{"formula": "cesium potassium gold antimonide CsK2Au3Sb2", "sg": "R-3m, No. 166", "case": "copper interstitial", "xc": "an ML model of the study of a defect (r2SCAN+rVV10, against HSE06's band edges)", "remark": "further charges may be stable", "defect formation enthalpy at mid-gap EF under the growth conditions most favourable to the defect [eV]": 1.2}
{"formula": "scandium pyrosilicate", "sg": "Fd-3m, No. 227", "case": "magnesium on the scandium site, at the chemical potential limit most favorable to the defect", "xc": "ML-r2SCAN with HSE06 band edges", "remark": "further charges may be stable", "E_form (EF at midgap) [eV]": -0.6}